Ge(110)/Nb₂Se₃ interface | ML-DFT-r2SCAN | specific interfacial energy 0.88 J m-2
amorphous GeOxNy (N/(N+O) = 0.2) | ML-r2SCAN+rVV10 (remark: a learned potential made the glass) | formation energy -1.39 eV/atom